# Approximate values from a learned model for real and hypothetical materials

ML α-In₂Se₃ (tetrahedral In down)/Ru (0001) interface by ML-r2SCAN+rVV10 → unrelaxed work of separation W_sep 2.20 J m⁻²
monolayer PtS2 on VN(100) by ML-r2SCAN+rVV10 → unrelaxed work of separation W_sep 0.95 J m⁻²
monolayer Sb2Te3 on NiTe2 by ML-r2SCAN+rVV10 → unrelaxed work of separation W_sep 0.31 J m⁻²
ML SnSe₂/Pb (100) interface by ML-r2SCAN+rVV10 → unrelaxed work of separation W_sep 0.65 J m⁻²
ML GaTe/Os (0001) interface by ML-r2SCAN+rVV10 → unrelaxed work of separation W_sep 1.24 J m⁻²
ML ZrSe₃/Ti₃C₂Cl₂ interface by ML-r2SCAN+rVV10 → unrelaxed work of separation W_sep 0.29 J m⁻²
ML PdSe₂/Ti₃C₂Cl₂ interface by ML-r2SCAN+rVV10 → unrelaxed work of separation W_sep 0.21 J m⁻²
ML ZrS₃/Ti₂CCl₂ interface by ML-r2SCAN+rVV10 → unrelaxed work of separation W_sep 0.28 J m⁻²